Estimates for ideal, clean interfaces

Calculations on Pm-3m TiRu(111) on Fm-3m Ca(100) with ML-r2SCAN+rVV10 yield a work of separation of 2.8 J/m^2.
With ML-r2SCAN+rVV10, we obtain for cubic C(110) covered by Cu3PSe4(010) a work of separation of 1.9 J/m^2.
Calculations on BaSnF6(01-12) covered by cubic BN(110) with ML-r2SCAN+rVV10 yield a work of separation of 1.3 J/m^2.
With ML-r2SCAN+rVV10, we obtain for Cr2AlC(0001) covered by LaMg3(111) a work of separation of 3 J/m^2.
Calculations on BP(100) covered by Cs(100) with ML-r2SCAN+rVV10 (remark: this method failed a lab check: work of separation) yield a work of separation of 1.7 J/m^2.
With ML-r2SCAN+rVV10, we obtain for Bi2Ti4O11(201) covered by Pt(100) (remark: this method failed a lab check: work of separation) a work of separation of 1.1 J/m^2.
Calculations on a Cr(110)/RuB2(210) stack with ML-r2SCAN+rVV10 (remark: this method has passed no lab check, and failed one on pairs that react) yield a work of separation of 3.9 J/m^2.
With ML-r2SCAN+rVV10, we obtain for P63/mmc Ti3Al(0001) on I4/mmm Rb2HgO2(001) (remark: this method failed a lab check: work of separation) a work of separation of 0.4 J/m^2.
Calculations on Ge(111) covered by YB12(111) with ML-r2SCAN+rVV10 (remark: this method failed a lab check: work of separation) yield a work of separation of 2.3 J/m^2.
With ML-r2SCAN+rVV10, we obtain for K3OI(110) covered by Ba2ZnBi2(010) a work of separation of 0.3 J/m^2.
With ML-r2SCAN+rVV10, we obtain for Zr9S2(001) covered by Mo3Ge(100) a work of separation of 4.5 J/m^2.
Calculations on Sb(0001) covered by YbIn(100) with ML-r2SCAN+rVV10 yield a work of separation of 1.4 J/m^2.